Machine-learning estimates, not calculations

A Nb–As defect pair (NbSn–AsO) in rutile SnO₂ (#136) was studied in surrogate HSE06, where its binding energy of the complex (positive means attraction) for (As_{O}–Nb_{Sn})⁺ from As_{O}⁰ + Nb_{Sn}⁺ equals 0.35 eV.